Surrogate-model predictions

Crystal & Theory & Remark & W_sep [J m⁻²] \\
\hline
VB2(10-11)/Ag2SO4(011) interface & ML-predicted r2SCAN+rVV10 & this method failed a lab check: work of separation & 1.22 \\
Na3As(10-10)/Rb2P3(001) interface & ML-predicted r2SCAN+rVV10 & - & 0.29 \\
Sr(001) on HfO2(101) (tetragonal zirconia structure) & ML-predicted r2SCAN+rVV10 & this method failed a lab check: a work of adhesion's change between two substrates & 0.92 \\
Pt(110)/TiAl3(112) interface & ML-predicted r2SCAN+rVV10 & - & 4.83 \\
Re(0001) on top of TaN-terminated tungsten carbide-type TaN(10−11) & ML-predicted r2SCAN+rVV10 & this method has passed no lab check, and failed one on pairs that react & 4.07 \\
NiB(110)/CoAl(100) interface & ML-predicted r2SCAN+rVV10 & - & 4.98 \\
NbPd3(112)/CdCl2(0001) interface & ML-predicted r2SCAN+rVV10 & this method failed a lab check: work of separation & 0.54 \\
VH2(111)/V3Sb(100) interface & ML-predicted r2SCAN+rVV10 & - & 2.98 \\
Sr(10-10)/PdCoO2(0001) interface & ML-predicted r2SCAN+rVV10 & - & 4.59 \\
Pb(001) on top of Ta2C(01−12) & ML-predicted r2SCAN+rVV10 & this method has passed no lab check, and failed one on pairs that react & 2.2 \\
Ru(10-11)/Fe3C(010) interface & ML-predicted r2SCAN+rVV10 & - & 5.21 \\
Pd(111)/Cu2MgSiS4(010) interface & ML-predicted r2SCAN+rVV10 & this method failed a lab check: work of separation & 1.42 \\
P63/mmc Dy(10-10) on Fm-3m LaMg3(100) & ML-predicted r2SCAN+rVV10 & - & 1.91 \\
PdGe(011)/Ta2GaC(0001) interface & ML-predicted r2SCAN+rVV10 & - & 3.52 \\
Al(111)/GaPO4(10-10) interface & ML-predicted r2SCAN+rVV10 & this method failed a lab check: work of separation & 0.79 \\
YB6(111)/Pt2B(10-10) interface & ML-predicted r2SCAN+rVV10 & - & 2.61 \\